Estimates for ideal, clean interfaces

compound  method  remark  work of separation [J/m²]
P4/mmm FePd(001)/C2/c Y2MoO6(100) interface  ML-estimated r²SCAN+rVV10  this method failed a lab check: work of separation  2.06
P4/mmm Ca3BN3(110)/R-3m Sb2Te2Se(0001) interface  ML-estimated r²SCAN+rVV10  -  0.47
P6_3/mmc Ti2AlN(10-10)/Immm Ti3B4(001) interface  ML-estimated r²SCAN+rVV10  -  2.64
I4/mmm OsAl2(001) on I4/mcm TlInTe2(211)  ML-estimated r²SCAN+rVV10  -  1.07